Surrogate-model predictions

{"formula": "orthorhombic HfO2", "sg": "Pca21", "case": "Sc(Hf)-Fe(Hf)", "xc": "ML-predicted HSE06 hybrid DFT", "remark": "shallow levels aren't counted", "charge-state transition level (1+/2+) referenced to the VBM [eV]": 0.37}